Estimated by a model fitted to DFT

| Compound | Method | Remark | Work of separation [J/m2] |
|---|---|---|---|
| bcc Na(110)/cubic ThN(110) interface | ML-r²SCAN+rVV10 | - | 0.82 |
| tetragonal TiAl(001)/cubic ScAl₃(100) interface | ML-r²SCAN+rVV10 | - | 4.86 |
| MAX-phase Ti₂GaN(0001)/orthorhombic BaH₂(001) interface | ML-r²SCAN+rVV10 | this method failed a lab check: work of separation | 1.49 |
| cubic Ir(110)/tetragonal Sr₄P₂O(001) interface | ML-r²SCAN+rVV10 | this method failed a lab check: work of separation | 2.34 |
| I4/mmm Ba3In2O6(001) on Pnma LaAsTe(100) | ML-r²SCAN+rVV10 | - | 1.12 |
| tetragonal Hf₃Ge₂(100)/tetragonal ZrO₂(100) interface | ML-r²SCAN+rVV10 | this method failed a lab check: work of separation | 2 |
| hexagonal Tm(0001)/rhombohedral Pt₂Te₃(0001) interface | ML-r²SCAN+rVV10 | - | 2.34 |
| P-3m1 HfTe2(0001) on Fm-3m LaMg3(111) | ML-r²SCAN+rVV10 | - | 1.23 |
| cubic DyH₂(111)/hexagonal ZnS(0001)A [4H polytype] interface | ML-r²SCAN+rVV10 | this method failed a lab check: work of separation | 1.26 |
| orthorhombic Ag₃Sn(100)/AlB2-type ThNi₂(10-11) interface | ML-r²SCAN+rVV10 | - | 2.17 |
| orthorhombic PbCl₂(001)/tetragonal Bi₂O₂Te(101) interface | ML-r²SCAN+rVV10 | - | 0.31 |
| orthorhombic Sr₂Ta₂O₇(010)/monoclinic Ga₂O₃(100) interface | ML-r²SCAN+rVV10 | - | 0.85 |